crystal & space group & functional & absorption cross section per particle volume (C_abs/V) for a small sphere immersed in water, 700 to 1350 nm [μm²/μm³] \\
\hline
Cr4Ir5Zn & P4/mmm & ML-DFT (r2SCAN) & 3.62 \\
InTiCo2 & P4/mmm & ML-DFT (r2SCAN) & 4.00 \\
BaPd2Al5 & Immm & ML-DFT (r2SCAN) & 5.38 \\
PtGe2Zn & Pmmn & ML-DFT (r2SCAN) & 3.93 \\
CaPd6Ga & P-6m2 & ML-DFT (r2SCAN) & 5.08 \\
Zn2Sr2GeSi & Pmmn & ML-DFT (r2SCAN) & 2.91 \\
PtGaO2 & R-3m & ML-DFT (r2SCAN) & 8.19 \\
Pt2Ir4Mn3Sc3 & P-31m & ML-DFT (r2SCAN) & 4.55 \\
Zn3Pt2RhZr3 & P-62m & ML-DFT (r2SCAN) & 6.50 \\
PtIr5Fe2 & P-3m1 & ML-DFT (r2SCAN) & 2.12 \\
RhGa3Ti2Y12S10 & Cm & ML-DFT (r2SCAN) & 7.82 \\
PdPtIrMn & I-4m2 & ML-DFT (r2SCAN) & 2.87 \\